{"compound": "Ti2Al4InAg3Hg2", "space_group": "#12", "method": "ML-r²SCAN", "rms Fermi velocity [×10⁵ m/s]": 4.83}